# Properties predicted by machine learning for real and hypothetical materials (not first-principles results)

With ML-r2SCAN+rVV10, we obtain for Bi1 Ca1 Se4 Y1 (Pnma, no. 62) an effective mass of a hole (m*_h) of 0.83 m₀.
With ML-r2SCAN+rVV10, we obtain for Ti3Cu2Au (P4mm) a ΔE_f of -0.22 eV per atom.
With ML-r²SCAN, we obtain for Co1 Nb2 Pt1 (P4/mmm, no. 123) an electron-phonon resistivity at 300 K of 15.5 μΩ cm.
Calculations on a (001)-oriented surface of Cl4 Gd1 Na1 (I41/a, no. 88) (from the bulk band edges) with ML-HSE yield a valence band maximum below the vacuum level of 8.81 eV.
With ML-r²SCAN, we obtain for Br1 C1 Ce1 N2 (P21/m, no. 11) an electron effective mass of 35 m₀.
Calculations on the FePt (100)/PbBrF (001) interface with ML-r2SCAN+rVV10 with HSE06 band edges (remark: this method failed a lab check) yield an electron injection barrier of 0.36 eV.
Calculations on MgV2O6 (001) on Bi2Te2Se (0001) with ML-r2SCAN+rVV10 with HSE06 band edges yield a band offset VBM(film) − VBM(substrate) of -2.54 eV.
Calculations on Rb1 Te8 Y5 (C2/m, no. 12) with ML-r²SCAN yield a ΔE_f of -1.68 eV per atom.
Calculations on a Se-on-As substitution in As2 S3 (P21/c, no. 14) with ML-r2SCAN+rVV10 with HSE06 band edges (remark: further charges may be stable) yield a (0/-1) level relative to the valence band maximum of 1.52 eV.
Calculations on Al3 As6 La3 Mg4 O6 Zn2 (P4mm, no. 99) with ML-r²SCAN (remark: without LO-TO splitting) yield a highest-frequency Γ mode without LO–TO splitting of 611 cm^-1.
Calculations on a (11-20)-oriented surface of Fe3 Ge4 Mn1 (R3, no. 146) with ML-r²SCAN yield an E_surf of 1.06 J m-2.
With ML-r²SCAN, we obtain for a neutral vacant Ni site in Ni4 Pt1 V5 (P4/mmm, no. 123) (μ_Ni at the Ni-rich limit) a ΔE_f of 2.26 eV.
With ML-r²SCAN, we obtain for a (10-11)-oriented surface of Al1 Cu2 Ti1 (P63/mmc, no. 194) an E_surf of 2.10 J m-2.
With ML-r²SCAN, we obtain for the (043) surface of K2Zn11Cd4Te16 (Cm) an E_surf of 0.27 J m-2.
Calculations on C1 Mn1 P4 (Cm, no. 8) with ML-r²SCAN yield a Drude plasma energy ħΩ_p of 1.36 eV.
With ML-r2SCAN and r2SCAN+rVV10, we obtain for Sb1 Se3 Sm1 (R3m, no. 160) an electronic contribution to the dielectric constant of 12.0.